Task: estimate the ML-HSE06 with spin–orbit coupling result for the Cd0.4375Zn0.5625Se/Mg0.125Cd0.875S interface on a (001) GaAs substrate (remark: this method failed a lab check).
Answer: VBM of Zn0.5625Cd0.4375Se relative to Cd0.875Mg0.125S 0.75 eV

Q: What does ML-r2SCAN meta-GGA give for ordered Ge0.25Si0.75C (I-42m) (temperature: 300)?
A: The lattice contribution to the thermal conductivity at 300 K (directional average, single isotope per element, r2SCAN + BTE) is 228 W/m-K.